# Machine-learning estimates for real and hypothetical materials (not calculations)

ML-r2SCAN run on (0001) Al8MgPd6 surface (R-3) finished: specific surface energy = 1.46 J/m²
ML-r2SCAN run on (0 1 0) Au2La2NPr2 surface (Cmmm) finished: specific surface energy = 0.79 J/m²